Estimates for ideal, clean interfaces

surrogate r²SCAN+rVV10 run on cubic pyrochlore Ca2Ta2O7(110)/orthorhombic Sc2S3(001) interface finished: interface separation energy = 0.8 J m-2
surrogate r²SCAN+rVV10 run on cubic Ir3Ge7(100)/hexagonal TiB2(10-12) interface finished: interface separation energy = 3.4 J m-2
surrogate r²SCAN+rVV10 run on P-6m2 InSe(0001) on Cmce LaOS(110) finished: interface separation energy = 0.4 J m-2
surrogate r²SCAN+rVV10 run on Pmmn Cu3Ge(100) on Pm-3m PrHg(110) finished: interface separation energy = 2.2 J m-2
surrogate r²SCAN+rVV10 run on I4/mcm Pt3Ge(112) on F-43m GaP(110) (remark: this method failed a lab check: work of separation) finished: interface separation energy = 2.2 J m-2
surrogate r²SCAN+rVV10 run on P63/mmc TiSe(10-10) on I4/mmm Ca4Sb2O(001) (remark: this method failed a lab check: work of separation) finished: interface separation energy = 0.5 J m-2
surrogate r²SCAN+rVV10 run on tetragonal PbClF(001)/NaCl-type NaI(100) interface finished: interface separation energy = 0.2 J m-2
surrogate r²SCAN+rVV10 run on Ir(111)/Nb-terminated Nb2AlC(0001) (remark: this method has passed no lab check, and failed one on pairs that react) finished: work of interfacial separation per unit area = 6.2 J m-2
surrogate r²SCAN+rVV10 run on rutile-type RuO2(110)/cubic HfPdSn(110) interface (remark: this method failed a lab check: work of separation) finished: interface separation energy = 3.7 J m-2
surrogate r²SCAN+rVV10 run on orthorhombic Ir2Si(010)/cubic LuS(100) interface finished: interface separation energy = 3.1 J m-2
surrogate r²SCAN+rVV10 run on I4/mmm TiAl3(112) on P41212 SiO2(101) (remark: this method failed a lab check: work of separation) finished: interface separation energy = 2.3 J m-2
surrogate r²SCAN+rVV10 run on B2 PrCd(110)/orthorhombic TiSi(001) interface finished: interface separation energy = 2.2 J m-2
surrogate r²SCAN+rVV10 run on I41/amd Mo2N(100) on P4mm PbTiO3(100) (remark: this method failed a lab check: work of separation) finished: interface separation energy = 2.9 J m-2
surrogate r²SCAN+rVV10 run on hexagonal LaZn5(11-21)/trigonal CdAs2O6(10-10) interface (remark: this method failed a lab check: work of separation) finished: interface separation energy = 3.2 J m-2
surrogate r²SCAN+rVV10 run on tetragonal Hf5Te4(100)/γ-Sr2GeSe4(100) interface (remark: this method failed a lab check: work of separation) finished: interface separation energy = 0.8 J m-2
surrogate r²SCAN+rVV10 run on CaCu5-type ThIr5(0001)/cubic LaH2(111) interface finished: interface separation energy = 3.8 J m-2
surrogate r²SCAN+rVV10 run on cubic Laves phase MgCu2(111)/rhombohedral KLaS2(10-14) interface (remark: this method failed a lab check: work of separation) finished: interface separation energy = 1 J m-2
surrogate r²SCAN+rVV10 run on tetragonal TiAl(110)/cubic Pd3Sn(110) interface finished: interface separation energy = 3.6 J m-2
surrogate r²SCAN+rVV10 run on inverse perovskite Ti3AlN(111)/rhombohedral double perovskite Ba2BiSbO6(10-11) interface (remark: this method failed a lab check: work of separation) finished: interface separation energy = 2.9 J m-2
surrogate r²SCAN+rVV10 run on orthorhombic CdP2(010)/rhombohedral Ga2O3(01-12) interface finished: interface separation energy = 0.8 J m-2
surrogate r²SCAN+rVV10 run on Pm-3m RbCaF3(100) on Pm-3m SrTiO3(100) finished: interface separation energy = 1.1 J m-2
surrogate r²SCAN+rVV10 run on orthorhombic CaSO4(010)/ferroelectric orthorhombic HfO2(100) interface finished: interface separation energy = 0.9 J m-2
surrogate r²SCAN+rVV10 run on W(110) on B-ended MoB2(0001) (rhombohedral MoB2 structure) (remark: this method has passed no lab check, and failed one on pairs that react) finished: work of interfacial separation per unit area = 5.2 J m-2
surrogate r²SCAN+rVV10 run on Ti(0001)/Ta2C(01−11) (remark: this method has passed no lab check, and failed one on pairs that react) finished: work of interfacial separation per unit area = 4.4 J m-2
surrogate r²SCAN+rVV10 run on L12-ordered CuAu3(111)/hexagonal WC(11-20) interface finished: interface separation energy = 3.3 J m-2
surrogate r²SCAN+rVV10 run on P63/mmc Cd(0001) on I4/mmm Pt2Si(100) finished: interface separation energy = 2.1 J m-2
surrogate r²SCAN+rVV10 run on P4/mmm TlAlF4(001) on I41/a CaMoO4(001) finished: interface separation energy = 0.3 J m-2
surrogate r²SCAN+rVV10 run on Ba(110)/NaF(001) (remark: this method failed a lab check: a work of adhesion's change between two substrates) finished: work of interfacial separation per unit area = 0.2 J m-2
surrogate r²SCAN+rVV10 run on rhombohedral Al2O3(0001)/hexagonal MnTe(0001) interface finished: interface separation energy = 0.3 J m-2
surrogate r²SCAN+rVV10 run on hexagonal NbB2(11-20)/hexagonal ZrB2(0001) interface finished: interface separation energy = 5.8 J m-2
surrogate r²SCAN+rVV10 run on tetragonal Pt2Si(100)/CsCl-type HoMg(100) interface finished: interface separation energy = 3.7 J m-2
surrogate r²SCAN+rVV10 run on Pt(111)/Y2SiO5(−111) (remark: this method failed a lab check: a work of adhesion's change between two substrates) finished: work of interfacial separation per unit area = 1.2 J m-2